Surrogate-model predictions for known or invented materials (not first-principles results).

According to ML-r2SCAN+rVV10 with HSE06 band edges, an orthorhombic YCuS2(100)/cubic NaI(100) heterostructure has a valence offset (film less substrate) of 0.73 eV.
At the ML-r2SCAN+rVV10 with HSE06 band edges level, R-3m B6O(01-12) on P63mc InN(10-10) shows a valence offset (film less substrate) of 0.23 eV.
According to ML-r2SCAN+rVV10 with HSE06 band edges, a cubic CaS(100)/cubic RuGe(100) heterostructure has a valence offset (film less substrate) of -1.68 eV.
At the ML-r2SCAN+rVV10 with HSE06 band edges level, P-3m1 ZrSe2(0001) on Pnnm OsAs2(010) shows a valence offset (film less substrate) of 0.34 eV.
At the ML-r2SCAN+rVV10 with HSE06 band edges level, Imma Ca3GeO(110) on I41/a BaWO4(001) shows a valence offset (film less substrate) of 5.73 eV.
According to ML-r2SCAN+rVV10 with HSE06 band edges, a monoclinic K2PaF7(20-1)/tetragonal CuGaS2(101) heterostructure has a valence offset (film less substrate) of -4.76 eV.
According to ML-r2SCAN+rVV10 with HSE06 band edges, a tetragonal AlInP2(100) [zincblende (110)]/trigonal Nd2O2Se(0001) heterostructure (remark: 4f levels left out) has a valence offset (film less substrate) of 0.63 eV.
At the ML-r2SCAN+rVV10 with HSE06 band edges level, P212121 BaSiO3(001) on I4/mmm BaO2(110) shows a valence offset (film less substrate) of -1.43 eV.
At the ML-r2SCAN+rVV10 with HSE06 band edges level, an orthorhombic Sc2Se3(001)/tetragonal ZrO2(100) heterostructure shows a valence offset (film less substrate) of 2.89 eV.
According to ML-r2SCAN+rVV10 with HSE06 band edges, an orthorhombic BaCu2S2(001)/orthorhombic Ba3GeO(010) heterostructure, coincidence cell 2 has a valence offset (film less substrate) of -1.26 eV.
At the ML-r2SCAN+rVV10 with HSE06 band edges level, a tetragonal LaOCl(001)/orthorhombic Rh2S3(100) heterostructure shows a valence offset (film less substrate) of -2.70 eV.
According to ML-r2SCAN+rVV10 with HSE06 band edges, I4/mmm SnF4(001) on Cmcm SnSe(010), fit 2 has a valence offset (film less substrate) of -5.60 eV.
According to ML-r2SCAN+rVV10 with HSE06 band edges, a cubic Li2S(111)/tetragonal PtS(110) heterostructure has a valence offset (film less substrate) of -1.32 eV.
At the ML-r2SCAN+rVV10 with HSE06 band edges level, Pnna BiTaO4(110) on P63/mmc MoTe2(0001) shows a valence offset (film less substrate) of -2.30 eV.
At the ML-r2SCAN+rVV10 with HSE06 band edges level, a GaSe(0001) (P-6m2)/InSe(0001) (P-6m2) heterostructure shows a valence offset (film less substrate) of 0.19 eV.
According to ML-r2SCAN+rVV10 with HSE06 band edges, an orthorhombic LiB3O5(210)/tetragonal PdS(001) heterostructure has a valence offset (film less substrate) of -3.41 eV.
According to ML-r2SCAN+rVV10 with HSE06 band edges, a hexagonal MoSe2(0001)/monoclinic Cu2SnS3(010) heterostructure has a valence offset (film less substrate) of 0.11 eV.
According to ML-r2SCAN+rVV10 with HSE06 band edges, a trigonal SrMg2As2(0001)/orthorhombic Zn2SnO4(010) [spinel (110)] heterostructure has a valence offset (film less substrate) of 2.05 eV.
At the ML-r2SCAN+rVV10 with HSE06 band edges level, a cubic MgO(100)/tetragonal SrWO4(101) heterostructure, coincidence cell 2 shows a valence offset (film less substrate) of 1.21 eV.
At the ML-r2SCAN+rVV10 with HSE06 band edges level, Pmc21 ScAlN2(110) [wurtzite (10-10)] on R-3m RbYS2(11-20), fit 2 shows a valence offset (film less substrate) of 0.05 eV.
According to ML-r2SCAN+rVV10 with HSE06 band edges, an orthorhombic FeSe2(010)/cubic PbTiO3(110) heterostructure has a valence offset (film less substrate) of 1.55 eV.
According to ML-r2SCAN+rVV10 with HSE06 band edges, an orthorhombic RuAs2(010)/tetragonal CuAlSe2(110) heterostructure, coincidence cell 2 has a valence offset (film less substrate) of 0.02 eV.
At the ML-r2SCAN+rVV10 with HSE06 band edges level, a tetragonal SrZnF4(001)/orthorhombic MgSiN2(010) heterostructure shows a valence offset (film less substrate) of -3.16 eV.
At the ML-r2SCAN+rVV10 with HSE06 band edges level, an orthorhombic MgSiN2(010)/trigonal Ba5Ta4O15(0001) heterostructure shows a valence offset (film less substrate) of 1.76 eV.